Estimated by a model fitted to DFT

Q: What does ML-estimated r2SCAN+rVV10 give for cubic niobium-germanium(110)/orthorhombic germanium monosulfide (001) (remark: this method failed a lab check: work of separation)?
A: The work of separation is 3.6 J/m².

Task: estimate the ML-estimated r2SCAN+rVV10 result for Ruddlesden-Popper Ba2ZrS4(001)/cubic zinc selenide (100).
Answer: work of separation 0.6 J/m²

Task: estimate the ML-estimated r2SCAN+rVV10 result for orthorhombic cobalt monoboride (110)/tetragonal calcium molybdate (101) (remark: this method failed a lab check: work of separation).
Answer: work of separation 1.2 J/m²

Task: estimate the ML-estimated r2SCAN+rVV10 result for hexagonal pentatitanium trisilicide (0001)/orthorhombic FeAl6(001).
Answer: work of separation 3.3 J/m²

Task: estimate the ML-estimated r2SCAN+rVV10 result for tetragonal Sr3Ti2O7(001)/half-Heusler LiAlSi(100).
Answer: work of separation 1.5 J/m²

Q: What does ML-estimated r2SCAN+rVV10 give for Fm-3m LaTe(100) on P21/m Ta2Se3(10-1)?
A: The work of separation is 1 J/m².

Task: estimate the ML-estimated r2SCAN+rVV10 result for L12 VIr3(110)/B2 PrMg(110).
Answer: work of separation 4.4 J/m²

Q: What does ML-estimated r2SCAN+rVV10 give for rhombohedral PdCoO2(01-12)/rhombohedral LiPb(01-12)?
A: The work of separation is 1.9 J/m².

Task: estimate the ML-estimated r2SCAN+rVV10 result for titanium disilicide (111) (Fddd)/orthorhombic Pd2B(101).
Answer: work of separation 2.7 J/m²

Task: estimate the ML-estimated r2SCAN+rVV10 result for orthorhombic potassium niobate (100)/cubic sodium bromide (110).
Answer: work of separation 0.3 J/m²

Q: What does ML-estimated r2SCAN+rVV10 give for I-42d MgSiAs2(110) on P-3m1 Sm2O2S(0001)?
A: The work of separation is 0.9 J/m².

Q: What does ML-estimated r2SCAN+rVV10 give for L10 platinum manganese (110)/hexagonal molybdenum ditelluride (0001) (remark: this method failed a lab check: work of separation)?
A: The work of separation is 1.1 J/m².

Q: What does ML-estimated r2SCAN+rVV10 give for C2/c Cu6Sn5(100) on C2/m NbTe2(20-1)?
A: The work of separation is 0.7 J/m².

Q: What does ML-estimated r2SCAN+rVV10 give for antifluorite diiridium phosphide (111)/monoclinic bismuth vanadate (11-1) (remark: this method failed a lab check: work of separation)?
A: The work of separation is 1 J/m².

Task: estimate the ML-estimated r2SCAN+rVV10 result for cubic potassium bromide (100)/orthorhombic silver thiophosphate (100).
Answer: work of separation 0.3 J/m²

Task: estimate the ML-estimated r2SCAN+rVV10 result for cubic HoTl(110)/zircon-type NbBO4(110) (remark: this method failed a lab check: work of separation).
Answer: work of separation 1.8 J/m²

Q: What does ML-estimated r2SCAN+rVV10 give for CsCl-type PrHg(110)/rhombohedral AgScO2(0001) (remark: this method failed a lab check: work of separation)?
A: The work of separation is 2.7 J/m².

Task: estimate the ML-estimated r2SCAN+rVV10 result for tetragonal Ir3Si(001)/C49 zirconium disilicide (001).
Answer: work of separation 4.8 J/m²

Task: estimate the ML-estimated r2SCAN+rVV10 result for I4/mmm Cs2HgO2(001) on Pa-3 ZnSe2(100).
Answer: work of separation 0.3 J/m²

Task: estimate the ML-estimated r2SCAN+rVV10 result for hexagonal Ti2AlC(0001)/cubic lithium antimonide (111) (remark: this method failed a lab check: work of separation).
Answer: work of separation 1.6 J/m²

Task: estimate the ML-estimated r2SCAN+rVV10 result for I4/mmm Pt2Si(112) on Fd-3m MgCu2(110).
Answer: work of separation 3.3 J/m²

Task: estimate the ML-estimated r2SCAN+rVV10 result for tetragonal NbPd3(112)/β-Ta2N(10-10).
Answer: work of separation 4.4 J/m²

Task: estimate the ML-estimated r2SCAN+rVV10 result for P4/nmm ZrS(001) on P-6m2 TaN(10-11).
Answer: work of separation 2.2 J/m²

Q: What does ML-estimated r2SCAN+rVV10 give for P6/mmm AlB2(0001) on Pm-3m LuMg(110)?
A: The work of separation is 3.9 J/m².

Task: estimate the ML-estimated r2SCAN+rVV10 result for L10 NbIr(101)/bcc tungsten(110).
Answer: work of separation 5.3 J/m²

Task: estimate the ML-estimated r2SCAN+rVV10 result for Fm-3m Al(111) on R-3m RbErS2(10-14) (remark: this method failed a lab check: work of separation).
Answer: work of separation 0.7 J/m²

Q: What does ML-estimated r2SCAN+rVV10 give for hexagonal tantalum diboride (0001)/hexagonal SrTa4O11(10-12) (remark: this method failed a lab check: work of separation)?
A: The work of separation is 2.7 J/m².

Task: estimate the ML-estimated r2SCAN+rVV10 result for cubic strontium sulfide (100)/L-Mg2NF(101).
Answer: work of separation 0.5 J/m²

Q: What does ML-estimated r2SCAN+rVV10 give for hexagonal nickel nitride (10-11)/tetragonal Mo3B2(201)?
A: The work of separation is 4.6 J/m².

Task: estimate the ML-estimated r2SCAN+rVV10 result for cubic SiC2N4(100)/cubic ScPdSb(110).
Answer: work of separation 1.2 J/m²

Task: estimate the ML-estimated r2SCAN+rVV10 result for fcc aluminum(110)/orthorhombic lanthanum scandate (001) (remark: this method failed a lab check: work of separation).
Answer: work of separation 1.8 J/m²

Task: estimate the ML-estimated r2SCAN+rVV10 result for silicon carbide (111)A (F-43m)/rhombohedral copper gallium oxide (01-12).
Answer: work of separation 2.4 J/m²